{"compound": "MgAl3B8", "space_group": "P6/mmm", "system": "Mg and Al on each other's sites, charge: 0", "method": "ML-r2SCAN", "swap energy ΔE_swap for two nearby atoms [eV]": -0.15}
{"compound": "fluorine in cobalt at 400 K", "method": "ML-r2SCAN", "ΔG_seg at grain boundaries [eV]": -1.32}
{"compound": "Li3GdVNiO7", "space_group": "Cc", "method": "ML-r2SCAN+U", "effective mass of electrons [mₑ]": 4.4}
{"compound": "amorphous Si66La34 oxynitride with 21% N", "method": "ML-r2SCAN", "remark": "a learned potential made the glass", "estimated bandgap energy with band tails included [eV]": 3.51}